Machine-learning estimates, not calculations

formula	functional	remark	W_sep [J/m^2]
R32 Ni3Se2(11-20) on Fm-3m ThGe(100)	ML-r²SCAN+rVV10	-	2.9
I41md NbAs(001) on Fddd TiGe2(010)	ML-r²SCAN+rVV10	-	3.6
ScPd3(100)/InGaN2(100) [wurtzite (11-20)] stack	ML-r²SCAN+rVV10	this method failed a lab check: work of separation	3.6
Cu(110)/MgV2O6(10-1) stack	ML-r²SCAN+rVV10	this method failed a lab check: work of separation	1.1
FePd(101)/hexagonal CuAlO2(10-10) stack	ML-r²SCAN+rVV10	this method failed a lab check: work of separation	1.1
LaMg2(111)/MgF2(101) stack	ML-r²SCAN+rVV10	this method failed a lab check: work of separation	0.7
NaScO2(10-14)/GdScO3(100) stack	ML-r²SCAN+rVV10	-	1.4
Gd2BiO2(103)/Cd(0001) stack	ML-r²SCAN+rVV10	-	0.6
WSi2(101)/CuAl2(110) stack	ML-r²SCAN+rVV10	-	3
Ru(0001)/ZrTe3(001) stack	ML-r²SCAN+rVV10	-	1.9
P4/mmm PdHg(110) on Fm-3m LiI(110)	ML-r²SCAN+rVV10	this method failed a lab check: work of separation	0.5
HfH2(101)/VN(100) stack	ML-r²SCAN+rVV10	-	2.5
P6/mmm TiB2(10-12) on R-3m CuRhO2(01-12)	ML-r²SCAN+rVV10	this method failed a lab check: work of separation	3.5
Ir2Si(010)/Y3TaO7(100) stack	ML-r²SCAN+rVV10	this method failed a lab check: work of separation	1.2
Ni2B(110)/HfTe5(010) stack	ML-r²SCAN+rVV10	-	1.8
P4/mmm NbIr(100) on P6/mmm YSi2(11-20)	ML-r²SCAN+rVV10	-	3.7
NiGe(101)/TlBiS2(0001) stack	ML-r²SCAN+rVV10	this method failed a lab check: work of separation	0.6
cubic TaN(100)/Ta(100) stack	ML-r²SCAN+rVV10	-	3
MoC(10-10)/ScPt(110) stack	ML-r²SCAN+rVV10	-	3.8
TiRe(111)/AgScO2(01-12) stack	ML-r²SCAN+rVV10	this method failed a lab check: work of separation	2.4
La(001)/ε-TaN-type TaN(10−11) interface	ML-r²SCAN+rVV10	this method has passed no lab check, and failed one on pairs that react	2.7
Cr(110) on CaCO3(10−14) (calcite structure)	ML-r²SCAN+rVV10	this method failed a lab check: a work of adhesion's change between two substrates	1.1
Ti2AlC(0001)/Ir2P(110) stack	ML-r²SCAN+rVV10	-	5.5
Al3Sc(111) on TiSi2(010) (C54 structure)	ML-r²SCAN+rVV10	this method has passed no lab check, and failed one on pairs that react	2.7